ScCoP₂S₂O₆ [P-31m], copper-for-scandium substitution (Cu_{Sc}), in the growth environment that most promotes this defect; ML-r2SCAN+rVV10 with HSE06 band edges (remark: further charges may be stable); defect formation energy at mid-gap 1.25 eV
Ca2MgSnF8 [Pnma], at 300 K; ML-r2SCAN+U+rVV10; kL (no isotope scattering) 1.67 W/m·K
amorphous Si₂₈Al₁₂.₉B₂.₂O₁₃.₁N₄₃.₈; ML-r2SCAN+rVV10 (remark: a learned potential made the glass); mass per unit volume 2.97 g/cm3
amorphous Hf57In19Ni17Si7 oxide; ML-r2SCAN+rVV10 (remark: a learned potential made the glass); energy of formation ΔEf -3.10 eV/atom
film of CuZn(110) on NaTaO₃(120); ML-r2SCAN+rVV10 (remark: this method failed a lab check); separation work 0.60 J/m2
tantalum [Im-3m], dilute limit of Ag doping; ML-r²SCAN; heat of solution with respect to the pure elemental solute 1.00 eV
Ca₂LuCrO₅ [Ima2]; ML-r2SCAN+U and HSE06; static dielectric constant 15.4
cubic ZnSe(100)/LiAgO(101) (I4/mmm) interface; ML-r2SCAN+rVV10 (remark: this method failed a lab check); ideal work of separation (W_sep) 0.92 J/m2
Rb4Pt3Hg10 [Fd-3m], (311) surface; ML-r²SCAN; WF 2.93 eV
Ho₃Al [Pm-3m]; ML-r²SCAN; ħω_p 3.42 eV
SrMn(PO₄)₂ [P-1]; ML-r2SCAN+U; hole mass 5.0 mₑ
amorphous GeSiS (atomic ratio Ge:Si:S = 15:15:70); ML-r2SCAN+D3 (remark: a learned potential made the glass); per-atom formation energy -0.40 eV/atom